Properties predicted by machine learning for possibly hypothetical materials (not calculations).

When 3C-SiC (110) covered by Hf2Si is calculated with ML-r²SCAN with HSE06 band edges (remark: this method failed a lab check), the Ec − EF at the interface is 0.49 eV.

We ran ML-r²SCAN+rVV10 on rhombohedral Y6Se3Te2 (R-3m) and found that its predicted energy gap is 0.00 eV.

We ran ML-r²SCAN+rVV10 on melt-quenched amorphous Si:H (32 at.% H, 2.319 g/cm3) (remark: a learned potential made the glass) and found that its formation energy per atom (E_form) is 0.25 eV per atom.

We ran ML-DFT (r2SCAN) on trigonal RbScCr2O8 (P-3m1) and found that its predicted energy gap is 2.72 eV.

When AlAs (001) covered by PdSn3 is calculated with ML-r²SCAN with HSE06 band edges (remark: this method failed a lab check), the Ec − EF at the interface is 0.92 eV.

We ran ML-DFT (r2SCAN) on the (010) surface of LaB2Mo8Os (Imm2) and found that its vacuum work function is 3.34 eV.

We ran ML-DFT (r2SCAN) on the (112) surface of monoclinic Ca2Sc2Cr3SbO12 (C2/m) and found that its surface energy is 1.40 J/m².

When 1L-MoSe2 supported on Ti2CCl2 is calculated with ML-r²SCAN+rVV10, the ideal work of separation (unrelaxed) is 0.29 J/m².